Output of a DFT surrogate for possibly hypothetical materials (not calculations):

With ML-r2SCAN+rVV10 with HSE06 band edges, we obtain for interstitial H in NaZn2Sn3Sb2P3 [P21] (remark: further charges may be stable) a transition level above valence band (+1/0) of 0.6 eV.